Surrogate-model predictions

Within estimated HSE06 hybrid DFT, a nickel–beryllium defect pair (Niᵢ–Be_{Si}) in 4H-SiC in P6₃mc, no. 186 (remark: shallow levels aren't counted) is found to have an E_CBM - E(1+/0) of 3.11 eV.

A chlorine–germanium defect pair (Clᵢ–Ge_{O}) in rutile GeO₂ in P4₂/mnm, no. 136 was studied in ML-predicted HSE06 hybrid DFT (remark: shallow levels aren't counted), where its E_CBM - E(7+/5+) equals 3.37 eV.

An antimony–arsenic defect pair (SbZn–AsIn) in ZnGaInO₄ in P2/m, no. 10 (an ordered alloy) was studied in ML-HSE06 hybrid DFT (remark: shallow levels aren't counted), where its E_CBM - E(5+/3+) equals 1.46 eV.

Within surrogate HSE06 hybrid DFT, an indium–carbon defect pair (InGa–CGa) in beta-Ga₂O₃ in C2/m, no. 12 (remark: shallow levels aren't counted) is found to have an E_CBM - E(2+/1+) of 3.75 eV.

Ca on Hf's site next to a vacancy of Hf in HfZrO4 in Pc (an ordered alloy) was studied in ML-estimated HSE06 hybrid DFT (remark: shallow levels aren't counted), where its E_CBM - E(3−/4−) equals 3.51 eV.

Within estimated HSE06 hybrid DFT, a vacancy of W next to interstitial F in 2H-WS2 in P63/mmc (remark: shallow levels aren't counted) is found to have an E_CBM - E(2−/3−) of 0.3 eV.

An yttrium–lithium defect pair (YHf–LiHf) in ferroelectric orthorhombic HfO₂ was studied in ML-HSE06 hybrid DFT (remark: shallow levels aren't counted), where its E_CBM - E(2−/4−) equals 4.07 eV.

A nitrogen–carbon defect pair (Nᵢ–Cᵢ) in cuprite (Cu₂O) was studied in ML-predicted HSE06 hybrid DFT (remark: shallow levels aren't counted), where its E_CBM - E(0/1−) equals 0.38 eV.

Within surrogate HSE06 hybrid DFT, a carbon–indium defect pair (Cᵢ–In_{Al}) in B3 AlAs (remark: shallow levels aren't counted) is found to have an E_CBM - E(0/1−) of 0.63 eV.

Within surrogate HSE06 hybrid DFT, a nitrogen–cadmium defect pair (Nᵢ–Cd_{Ga}) in wurtzite GaN in P6₃mc, no. 186 (remark: shallow levels aren't counted) is found to have an E_CBM - E(2+/1+) of 2.41 eV.

A zirconium–carbon defect pair (ZrSi–CN) in beta-Si₃N₄ was studied in estimated HSE06 hybrid DFT (remark: shallow levels aren't counted), where its E_CBM - E(1−/2−) equals 0.54 eV.

A phosphorus–copper defect pair (Pᵢ–Cuᵢ) in cubic InP in F-43m, no. 216 was studied in estimated HSE06 hybrid DFT (remark: shallow levels aren't counted), where its E_CBM - E(2+/1+) equals 0.76 eV.